- Ca3 Mg1 Sb4 Sr2 (space group #72): ML-r2SCAN+rVV10 valence-band hole effective mass 0.51 m_0
- NiSn(AsO4)2 (space group Pnma): ML-DFT-r2SCAN valence-band hole effective mass 7.1 m_0
- Eu2 S5 Si1 Zn1 (space group #174): an ML model of a calculation of effective masses (r2SCAN on HSE06's structure, without spin-orbit coupling) direction-averaged hole mass 21.9 m_0
- Br8 Cd3 Cu2 (space group #12): ML-r2SCAN+rVV10 valence-band hole effective mass 4.0 m_0